Properties predicted by machine learning (not first-principles results).

[ML-HSE06 hybrid DFT] ScVO4 (space group I41/amd), C on O's site (remark: further charges may be stable): E(0/-1) - E_VBM = 3.12 eV
[ML-r²SCAN+rVV10 with HSE06 band edges] CdAlAsTe (space group R3m), As-on-Te antisite (remark: further charges may be stable): E(0/-1) - E_VBM = 0.26 eV
[ML-HSE06 hybrid DFT] Sr2In2O5 (space group Ima2), Cl-for-O substitution (remark: further charges may be stable): E(0/-1) - E_VBM = 2.43 eV
[ML-r2SCAN meta-GGA] BeThN2 (space group P21/m), Be-on-N antisite (remark: further charges may be stable): E(0/-1) - E_VBM = 2.13 eV
[ML-r²SCAN with HSE06 band edges] γ-MnP4, H in an interstitial position (remark: further charges may be stable): E(0/-1) - E_VBM = 1.46 eV
[ML-HSE06 hybrid DFT] MoSeS (space group P-6m2), Se-on-Mo antisite (remark: further charges may be stable): E(0/-1) - E_VBM = 0.83 eV
[ML-r²SCAN+rVV10 with HSE06 band edges] Sc3CuGeSe7 (space group P63), Sc-on-Ge antisite (remark: further charges may be stable): E(0/-1) - E_VBM = 0.14 eV
[ML-r²SCAN with HSE06 band edges] Sr2Sn (space group Pnma), Ga-for-Sn substitution (remark: further charges may be stable): E(0/-1) - E_VBM = 0.30 eV
[ML-HSE06 hybrid DFT] AgScSe2 (space group Fd-3m), Dy-for-Ag substitution (remark: further charges may be stable; 4f levels left out): E(0/-1) - E_VBM = 1.71 eV
[ML-HSE06 hybrid DFT] Cu2ZnSiS4 (space group I-42m), Li-for-Zn substitution (remark: further charges may be stable): E(0/-1) - E_VBM = 0.13 eV
[ML-HSE06 hybrid DFT] Nd2(HPO3)3·H2O (space group P21/c), native O interstitial (remark: further charges may be stable; 4f levels left out): E(0/-1) - E_VBM = 3.19 eV
[ML-HSE06 hybrid DFT] Ga4AsP3 (space group P-43m), Mn on Ga's site (remark: further charges may be stable): E(0/-1) - E_VBM = 0.21 eV
[ML-HSE06 hybrid DFT] AgB3P2S2 (space group P-4m2), Be-for-B substitution (remark: further charges may be stable): E(0/-1) - E_VBM = 0.12 eV
[ML-r²SCAN with HSE06 band edges] BaGeF6 (space group R-3m), K on Ba's site (remark: further charges may be stable): E(0/-1) - E_VBM = 1.96 eV
[ML-r²SCAN with HSE06 band edges] Ag3BTe3 (space group Pnma), Sr-for-Ag substitution (remark: further charges may be stable): E(0/-1) - E_VBM = 1.09 eV
[ML-r²SCAN with HSE06 band edges] Mg2SnSe4 (space group Pnma), Se-on-Sn antisite (remark: further charges may be stable): E(0/-1) - E_VBM = 1.66 eV
[ML-r²SCAN with HSE06 band edges] CaAu2O4 (space group I41/a), F-for-O substitution (remark: further charges may be stable): E(0/-1) - E_VBM = 2.68 eV
[ML-DD-RSH-CAM] layered LiNbO2, I-for-O substitution (remark: further charges may be stable): E(0/-1) - E_VBM = 2.43 eV
[ML-r²SCAN with HSE06 band edges] Ge(SeO3)2 (space group P21/c), In on Ge's site (remark: further charges may be stable): E(0/-1) - E_VBM = 1.31 eV
[ML-HSE06 hybrid DFT] AlSiP (space group P3m1), C-for-P substitution (remark: further charges may be stable): E(0/-1) - E_VBM = 0.06 eV
[ML-DD-RSH-CAM] La3Bi5O8I4Br4 (space group Cmm2), Te-for-Br substitution (remark: further charges may be stable): E(0/-1) - E_VBM = 1.21 eV
[ML-r²SCAN+rVV10 with HSE06 band edges] GeS2 (space group P42/nmc), Sb-for-Ge substitution (remark: further charges may be stable): E(0/-1) - E_VBM = 1.35 eV
[ML-r²SCAN with HSE06 band edges] BaPt2S3 (space group P41212), K-for-Ba substitution (remark: further charges may be stable): E(0/-1) - E_VBM = 0.10 eV
[ML-HSE06 hybrid DFT] ZrO2 (space group P21/c), W-for-Zr substitution (remark: further charges may be stable): E(0/-1) - E_VBM = 4.74 eV